# ML-estimated band gap of K3SbSe2.4S0.6: 2.45 eV